Machine-learning estimates, not calculations

When cubic FeSi(100) on a cubic MgRh2O4(100) substrate is calculated with surrogate r2SCAN+rVV10, the work of separation W_sep is 3.44 J/m2.

We ran surrogate r2SCAN+rVV10 on hexagonal MnSb(10-10) on a tetragonal LaCuOSe(100) substrate (remark: this method failed a lab check: work of separation) and found that its work of separation W_sep is 0.64 J/m2.

We ran surrogate r2SCAN+rVV10 on I-4 Ni3P(110) on R3m NiS(11-20) and found that its work of separation W_sep is 1.79 J/m2.

When tetragonal SnF4(001) on a chalcopyrite MgGeAs2(100) substrate is calculated with surrogate r2SCAN+rVV10, the work of separation W_sep is 0.73 J/m2.